Surrogate-model predictions

1. WSe2 (P63/mmc), vanadium migration by the interstitial mechanism, bulk 2H, charge +1: ML-predicted r2SCAN migration barrier 1.28 eV
2. 3C-SiC (F-43m), P on Si's site next to Y on Si's site: ML-predicted HSE06 complex binding energy for (P_Si–Y_Si)^{•} formed from P_Si^{•} + Y_Si^{×} (positive = bound) 0.3 eV